# Surrogate-model predictions for known or invented materials

Ca2LaAgSe4 in Pna21 was studied in ML-r2SCAN+rVV10, where its mh equals 1.0 m_e. Within ML-r2SCAN+U+rVV10, KZnCrPdCl₈ in Cm is found to have a mh of 4 m_e. Within ML-r2SCAN+rVV10, BiXeF₇ in P2₁/c is found to have a mh of 10 m_e. Within ML-r2SCAN, KHF₂ in R3̄m is found to have a mh of 9 m_e. Within ML-r2SCAN+U, Li₂Ni₃F₈ in C2/c is found to have a mh of 13 m_e. CaZrNbBi₃O₁₀ in P4mm was studied in ML-r2SCAN, where its mh equals 1.7 m_e. Within ML-r2SCAN+U, Sr₂AsMn₁₁O₂₂ in Amm2 is found to have a mh of 7 m_e. BaLiVHgO₅ in I4/m was studied in ML-r2SCAN, where its mh equals 2.6 m_e. BaSrCaWO₆ in P222 was studied in ML-r2SCAN, where its mh equals 4 m_e. Within ML-r2SCAN, TiSn2O6 in Cmmm is found to have a mh of 1.6 m_e. Within ML-r2SCAN+rVV10, CaIn2S4 in Cccm is found to have a mh of 0.9 m_e. VSbO₂Cl₆ in P2₁ was studied in ML-r2SCAN+rVV10, where its mh equals 10 m_e. MgZrBe₂NbFeO₉ in P2₁ was studied in ML-r2SCAN, where its mh equals 7 m_e. LuLi₂O₄Cl in Cmme was studied in ML-r2SCAN, where its mh equals 1.8 m_e. Within ML-r2SCAN+rVV10, Bi₃PSe₆ in P2₁/m is found to have a mh of 0.9 m_e. C₆H₁₆F₄As₂O₄Pd in P1̄ was studied in ML-r2SCAN+rVV10, where its mh equals 17 m_e.